Q: What does ML-HSE06 + spin-orbit coupling give for Zn0.375Mg0.625Se0.625Te0.375/Hg0.25Zn0.375Mg0.375S0.0625Se0.9375, pseudomorphic on InP(001) (remark: this method failed a lab check)?
A: The hole barrier from the first layer into the second is 0.32 eV.

Task: estimate the ML-HSE06 + spin-orbit coupling result for Hg0.125Cd0.875S0.125Te0.875/HgxMg1−xTe (x = 0.5), pseudomorphic on CdTe(001) (remark: this method failed a lab check).
Answer: hole barrier from the first layer into the second 0.09 eV

Q: What does ML-HSE06 + spin-orbit coupling give for GaAs/Si1−xGex (x = 0.25), pseudomorphic on Ge(110) (remark: this method failed a lab check)?
A: The hole barrier from the first layer into the second is -0.08 eV.

Task: estimate the ML-HSE06 + spin-orbit coupling result for InxGa1−xP (x = 0.75)/Al0.125Ga0.875As0.8125Sb0.1875, pseudomorphic on GaAs(001) (remark: this method failed a lab check).
Answer: hole barrier from the first layer into the second -0.61 eV

Q: What does ML-HSE06 + spin-orbit coupling give for CdxMg1−xTe (x = 0.5625)/HgxCd1−xTe (x = 0.625), pseudomorphic on CdTe(001) (remark: this method failed a lab check)?
A: The hole barrier from the first layer into the second is -0.58 eV.

Q: What does ML-HSE06 + spin-orbit coupling give for Ge1−xSnx (x = 0.125)/AlxGa1−xAs (x = 0.0625), pseudomorphic on Ge(001) (remark: this method failed a lab check)?
A: The hole barrier from the first layer into the second is 0.84 eV.

Task: estimate the ML-HSE06 + spin-orbit coupling result for Al0.3125Ga0.6875As0.5P0.5/In0.25Al0.75As on GaAs(001) (remark: this method failed a lab check).
Answer: hole barrier from the first layer into the second -0.01 eV

Q: What does ML-HSE06 + spin-orbit coupling give for In0.5625Ga0.4375As0.25P0.75/AlAs1−xPx (x = 0.3125), pseudomorphic on InP(001) (remark: this method failed a lab check)?
A: The hole barrier from the first layer into the second is 0.22 eV.

Task: estimate the ML-HSE06 + spin-orbit coupling result for In0.0625Ga0.9375As/Al0.75Ga0.25P0.6875Sb0.3125 on Cd0.625Mg0.375S(110) (remark: this method failed a lab check).
Answer: hole barrier from the first layer into the second 0.16 eV

Task: estimate the ML-HSE06 + spin-orbit coupling result for In0.0625Al0.5Ga0.4375As/GaAs1−xSbx (x = 0.9375), pseudomorphic on InP(001) (remark: this method failed a lab check).
Answer: hole barrier from the first layer into the second -0.94 eV

Task: estimate the ML-HSE06 + spin-orbit coupling result for GaSb/AlAs1−xSbx (x = 0.8125), pseudomorphic on CdSe(001) (remark: this method failed a lab check).
Answer: hole barrier from the first layer into the second 0.55 eV

Q: What does ML-HSE06 + spin-orbit coupling give for In0.6875Al0.3125As0.75P0.25/CdxMg1−xS (x = 0.3125), pseudomorphic on GaAs(001) (remark: this method failed a lab check)?
A: The hole barrier from the first layer into the second is 2.05 eV.

Task: estimate the ML-HSE06 + spin-orbit coupling result for MgSe/Al0.1875Ga0.8125As0.8125Sb0.1875, pseudomorphic on GaAs0.375Sb0.625(001) (remark: this method failed a lab check).
Answer: hole barrier from the first layer into the second -2.06 eV

Task: estimate the ML-HSE06 + spin-orbit coupling result for Si/Si on Ge0.9Sn0.1(001) (remark: this method failed a lab check).
Answer: hole barrier from the first layer into the second 0.00 eV

Task: estimate the ML-HSE06 + spin-orbit coupling result for In0.75Al0.25As0.9375Sb0.0625/InxAl1−xSb (x = 0.625), pseudomorphic on InP0.75Sb0.25(001) (remark: this method failed a lab check).
Answer: hole barrier from the first layer into the second -0.75 eV

Q: What does ML-HSE06 + spin-orbit coupling give for GaAs1−xSbx (x = 0.3125)/GaAs1−xSbx (x = 0.9375), pseudomorphic on InP(001) (remark: this method failed a lab check)?
A: The hole barrier from the first layer into the second is -0.44 eV.

Q: What does ML-HSE06 + spin-orbit coupling give for In0.25Al0.1875Ga0.5625As/Al0.875Ga0.125As0.9375P0.0625, pseudomorphic on AlP0.875Sb0.125(110) (remark: this method failed a lab check)?
A: The hole barrier from the first layer into the second is 0.58 eV.

Q: What does ML-HSE06 + spin-orbit coupling give for In0.375Ga0.625As/In0.875Ga0.125P on InP(110) (remark: this method failed a lab check)?
A: The hole barrier from the first layer into the second is 0.46 eV.

Task: estimate the ML-HSE06 + spin-orbit coupling result for Al0.875Ga0.125As0.6875P0.3125/InxGa1−xP (x = 0.125), pseudomorphic on Sn(110) (remark: this method failed a lab check).
Answer: hole barrier from the first layer into the second -0.25 eV

Task: estimate the ML-HSE06 + spin-orbit coupling result for In0.3125Ga0.6875As0.375Sb0.625/InAs0.875Sb0.125 on Al0.875Ga0.125Sb(001) (remark: this method failed a lab check).
Answer: hole barrier from the first layer into the second 0.33 eV

Task: estimate the ML-HSE06 + spin-orbit coupling result for Al0.0625Ga0.9375As0.5625Sb0.4375/InP, pseudomorphic on InP(001) (remark: this method failed a lab check).
Answer: hole barrier from the first layer into the second 0.77 eV

Task: estimate the ML-HSE06 + spin-orbit coupling result for InxAl1−xP (x = 0.625)/Si1−xGex (x = 0.15625), pseudomorphic on Si0.5Ge0.5(001) (remark: this method failed a lab check).
Answer: hole barrier from the first layer into the second -0.36 eV

Q: What does ML-HSE06 + spin-orbit coupling give for InAs/InxAl1−xAs (x = 0.5), pseudomorphic on InAs(110) (remark: this method failed a lab check)?
A: The hole barrier from the first layer into the second is 0.13 eV.

Q: What does ML-HSE06 + spin-orbit coupling give for In0.0625Al0.6875Ga0.25N/In0.1875Al0.4375Ga0.375N, pseudomorphic on GaN(0001) (remark: this method failed a lab check)?
A: The hole barrier from the first layer into the second is -0.31 eV.

Q: What does ML-HSE06 + spin-orbit coupling give for In0.9375Ga0.0625As0.4375P0.5625/Hg0.625Cd0.375S0.25Se0.75 on GaSb(001) (remark: this method failed a lab check)?
A: The hole barrier from the first layer into the second is 0.25 eV.

Q: What does ML-HSE06 + spin-orbit coupling give for GaAs1−xPx (x = 0.625)/In0.125Al0.0625Ga0.8125As0.375P0.625, pseudomorphic on GaP0.9375Sb0.0625(001) (remark: this method failed a lab check)?
A: The hole barrier from the first layer into the second is -0.04 eV.

Task: estimate the ML-HSE06 + spin-orbit coupling result for InAs0.375P0.625/In0.875Ga0.125As0.875Sb0.125 on InAs(110) (remark: this method failed a lab check).
Answer: hole barrier from the first layer into the second -0.31 eV

Q: What does ML-HSE06 + spin-orbit coupling give for Ag/In0.1875Al0.8125As0.875P0.125 on GaAs(110) (remark: this method failed a lab check)?
A: The hole barrier from the first layer into the second is 0.23 eV.

Task: estimate the ML-HSE06 + spin-orbit coupling result for HgxMg1−xSe (x = 0.6875)/ZnSe1−xTex (x = 0.6875), pseudomorphic on ZnTe(110) (remark: this method failed a lab check).
Answer: hole barrier from the first layer into the second -0.41 eV

Q: What does ML-HSE06 + spin-orbit coupling give for In0.125Al0.6875Ga0.1875As0.875P0.125/GaAs, pseudomorphic on InP(001) (remark: this method failed a lab check)?
A: The hole barrier from the first layer into the second is -0.45 eV.

Q: What does ML-HSE06 + spin-orbit coupling give for Ge/InxGa1−xAs (x = 0.1875), pseudomorphic on GaAs(001) (remark: this method failed a lab check)?
A: The hole barrier from the first layer into the second is 0.47 eV.

Task: estimate the ML-HSE06 + spin-orbit coupling result for Al0.5Ga0.5As/GaAs0.875P0.125 on GaAs(001) (remark: this method failed a lab check).
Answer: hole barrier from the first layer into the second -0.25 eV